Machine-learning estimates, not calculations

Crystal; Functional; Interfacial work of separation [J/m2]
SnF3(111) (Fm-3m) with a Sc2O2S(0001) (P63/mmc) overlayer; estimated r2SCAN+rVV10; 0.71
InGaSb2(100) (P-4m2) [zincblende (110)] with a Cu2SnS3(010) (Cc) overlayer; estimated r2SCAN+rVV10; 0.76
P42/mbc PdSe(100) on R-3m NaYS2(0001); estimated r2SCAN+rVV10; 0.48
W(100) (Im-3m) with a NbAu2(10-10) (P6/mmm) overlayer; estimated r2SCAN+rVV10; 5.17
TaN(10-10) (P-6m2) with a NiAs(10-11) (P63/mmc) overlayer; estimated r2SCAN+rVV10; 1.59
Cs2O(0001) (R-3m) with a GaAs(111)B (F-43m) overlayer; estimated r2SCAN+rVV10; 0.56
PdCoO2(0001) (R-3m) with an YCu5(11-21) (P6/mmm) overlayer; estimated r2SCAN+rVV10; 4.45
Pm-3m SrTiO3(100) on P-31m SrSb2O6(10-12); estimated r2SCAN+rVV10; 1.35